ML estimates for real and hypothetical materials.

CdZnSi₂As₄ (I4̄), P-for-Si substitution
functional: an ML model of the study of a defect (r²SCAN, against HSE06's band edges)
remark: further charges may be stable
E_form (mid-gap Fermi level, growth conditions favoring the defect): 1.07 eV

amorphous As11Ga14Te75
functional: ML-r²SCAN+D3
remark: a learned potential made the glass
estimated band gap (tail states excluded): 0.93 eV

RbRhSe2 (Ibca)
functional: ML-r2SCAN meta-GGA
hole mass: 1.66 m_e

NiSi₃ (P6₃/m)
functional: ML-r²SCAN+rVV10
B0: 131 GPa

Ir(111)/KCl(001)
functional: ML-r²SCAN+rVV10 with HSE06 band edges
Schottky barrier to the conduction band: 3.60 eV

LaCoPdP₂(100) slab (P4/nmm)
functional: ML-r2SCAN meta-GGA
electron work function: 3.90 eV

Sc₆Bi₈Mo₇Se₂₀S₁₅ (P1)
functional: ML-r2SCAN meta-GGA
r2SCAN electronic dielectric constant: 11.4

Sr3HfF10 (Cmcm), F vacancy
functional: ML-r²SCAN with HSE06 band edges
remark: further charges may be stable
(0/−1) thermodynamic transition level above the valence band edge: 8.43 eV

Li₂Zn₂SiS₅ (P2₁)
functional: ML-r2SCAN meta-GGA
B0: 50.9 GPa

Ba₈ZrTi₇O₂₄ (I4mm)
functional: ML-r²SCAN+rVV10
remark: without LO-TO splitting
highest Γ-point phonon frequency: 788 cm⁻¹

LiBe7Ge9As14P3 (P21/m), Ge vacancy, in the growth that favours it most
functional: ML-r²SCAN with HSE06 band edges
remark: further charges may be stable
defect formation enthalpy with the Fermi energy at midgap: 1.55 eV

CaZnGe₂O₆ (C2/c), Ge vacancy
functional: ML-HSE06 hybrid DFT
remark: further charges may be stable
(+1/0) thermodynamic transition level above the valence band edge: 1.25 eV